Surrogate-model predictions for real and hypothetical materials (not simulated directly)

[ML-r²SCAN] Y7AsS5 in #63: imaginary dielectric function ε2 (interband only) at 1 eV = 32.0
[ML-r2SCAN with HSE06 band edges] AcSbO4 in #14, W incorporated on the Sb sublattice (W_Sb), defect formation energy minimized over growth conditions (remark: further charges may be stable): defect formation energy of the +1 charge state for EF at the valence band edge = -2.27 eV